Predictions of a model fitted to DFT:

An aluminum interstitial in orthorhombic Al9Bi3Cd2Te11 (space group Cmc2_1) was studied in ML-HSE06 (remark: further charges may be stable), where its acceptor level (−1/0) above Ev equals 1.70 eV.

Within ML-r²SCAN+rVV10 with HSE06 band edges, N on S's site in NbS3 (space group P-1) (remark: further charges may be stable) is found to have an acceptor level (−1/0) above Ev of 0.94 eV.

Within ML-r²SCAN with HSE06 band edges, Ca on Y's site in CaY2ZrO6 (space group R3) (remark: further charges may be stable) is found to have an acceptor level (−1/0) above Ev of 1.08 eV.

Within ML-r²SCAN with HSE06 band edges, the nitrogen vacancy in cation-ordered orthorhombic zinc titanium nitride (remark: further charges may be stable) is found to have an acceptor level (−1/0) above Ev of 2.92 eV.

Magnesium at the holmium position in monoclinic Ho3NdS6 (space group P2_1/m) was studied in ML-HSE06 (remark: further charges may be stable; 4f levels left out), where its acceptor level (−1/0) above Ev equals 0.17 eV.

Within ML-r²SCAN+rVV10 with HSE06 band edges, Li on Mg's site in MgCdGe2As4 (space group I-4) (remark: further charges may be stable) is found to have an acceptor level (−1/0) above Ev of 0.00 eV.

Within ML-HSE06, interstitial H in BaCu2O2 (space group I41/amd) (remark: further charges may be stable) is found to have an acceptor level (−1/0) above Ev of 2.02 eV.

Within ML-HSE06, interstitial H in GaF3 (space group Cmcm) (remark: further charges may be stable) is found to have an acceptor level (−1/0) above Ev of 6.68 eV.

Arsenic at the sulfur position in tetragonal copper cadmium tin sulfide (space group I-42m) was studied in ML-DD-RSH-CAM (remark: further charges may be stable), where its acceptor level (−1/0) above Ev equals 1.23 eV.

The sulfur vacancy in monoclinic Ag2Nd2SSe3 (space group P2_1) was studied in ML-HSE06 (remark: further charges may be stable; 4f levels left out), where its acceptor level (−1/0) above Ev equals 1.71 eV.

Silicon at the phosphorus position in monoclinic Ca3Ge2P4 (space group P2_1/c) was studied in ML-HSE06 (remark: further charges may be stable), where its acceptor level (−1/0) above Ev equals 0.46 eV.

Cl on O's site in BiCuW2O8 (space group P-1) was studied in ML-HSE06 (remark: further charges may be stable), where its acceptor level (−1/0) above Ev equals 1.87 eV.

The silicon vacancy in orthorhombic BeSb2Si (space group Pna2_1) was studied in ML-HSE06 (remark: further charges may be stable), where its acceptor level (−1/0) above Ev equals 0.45 eV.

Within ML-r²SCAN+rVV10 with HSE06 band edges, P vacancy in Ca3Si4P6 (space group P21/m) (remark: further charges may be stable) is found to have an acceptor level (−1/0) above Ev of 1.07 eV.

Within ML-r²SCAN with HSE06 band edges, oxygen at the arsenic position in rhombohedral As4In4SZn (space group R3m) (remark: further charges may be stable) is found to have an acceptor level (−1/0) above Ev of 0.70 eV.

Within ML-r²SCAN+rVV10 with HSE06 band edges, iodine at the selenium position in orthorhombic Rb2Se2Te (space group Cmc2_1) (remark: further charges may be stable) is found to have an acceptor level (−1/0) above Ev of 1.20 eV.

Mg on In's site in MgIn2GeN4 (space group I-42m) was studied in ML-r²SCAN with HSE06 band edges (remark: further charges may be stable), where its acceptor level (−1/0) above Ev equals 0.34 eV.

Al on Si's site in Ba2TiSi2O8 (space group P4bm) was studied in ML-r²SCAN with HSE06 band edges (remark: further charges may be stable), where its acceptor level (−1/0) above Ev equals 1.45 eV.

Nitrogen at the oxygen position in orthorhombic magnesium selenate (space group Cmcm) was studied in ML-r²SCAN with HSE06 band edges (remark: further charges may be stable), where its acceptor level (−1/0) above Ev equals 2.93 eV.

Within ML-r²SCAN+rVV10 with HSE06 band edges, Si vacancy in CsAuSiS3 (space group C2/m) (remark: further charges may be stable) is found to have an acceptor level (−1/0) above Ev of 1.36 eV.

Within ML-HSE06, C on N's site in Mg3GaN3 (space group C2/m) (remark: further charges may be stable) is found to have an acceptor level (−1/0) above Ev of 1.10 eV.

Within ML-r²SCAN with HSE06 band edges, an oxygen interstitial in monoclinic AgBa2Cu3O6Ti (space group P2_1/m) (remark: further charges may be stable) is found to have an acceptor level (−1/0) above Ev of 1.05 eV.

Within ML-HSE06, Ti on Ta's site in CsTaB2O6 (space group Pmn21) (remark: further charges may be stable) is found to have an acceptor level (−1/0) above Ev of 1.30 eV.

Aluminum at the indium position in tetragonal AsInS4 (space group I-4) was studied in ML-r²SCAN+rVV10 with HSE06 band edges (remark: further charges may be stable), where its acceptor level (−1/0) above Ev equals 2.77 eV.

Nitrogen at the oxygen position in monoclinic Ca4O5Sr (space group C2/m) was studied in ML-HSE06 (remark: further charges may be stable), where its acceptor level (−1/0) above Ev equals 2.44 eV.

Nickel at the niobium position in rhombohedral NbO7Y3 (space group R-3m) was studied in ML-r²SCAN with HSE06 band edges (remark: further charges may be stable), where its acceptor level (−1/0) above Ev equals 0.91 eV.

Within ML-r²SCAN with HSE06 band edges, silicon at the arsenic position in monoclinic AsBiIr2Ti2 (space group Pm) (remark: further charges may be stable) is found to have an acceptor level (−1/0) above Ev of 0.00 eV.

Within ML-HSE06, Cl on O's site in BaY2Si2O7F2 (space group P-1) (remark: further charges may be stable) is found to have an acceptor level (−1/0) above Ev of 5.26 eV.

Sulfur at the phosphorus position in tetragonal Al3CuP2Se2 (space group P-4m2) was studied in ML-r²SCAN+rVV10 with HSE06 band edges (remark: further charges may be stable), where its acceptor level (−1/0) above Ev equals 1.90 eV.

Within ML-DD-RSH-CAM, arsenic at the oxygen position in hexagonal BBa3O3P (space group P6_3/mmc) (remark: further charges may be stable) is found to have an acceptor level (−1/0) above Ev of 1.39 eV.

Al vacancy in MgAl2CrIn2Ga4S10 (space group P-1) was studied in ML-HSE06 (remark: further charges may be stable), where its acceptor level (−1/0) above Ev equals 0.45 eV.

Tin at the strontium position in cubic strontium nitrate (space group Pa-3) was studied in ML-DD-RSH-CAM (remark: further charges may be stable), where its acceptor level (−1/0) above Ev equals 7.51 eV.